- orthorhombic Ca2Au3Ge (Pmm2, #25): ML-r²SCAN bulk modulus B 67 GPa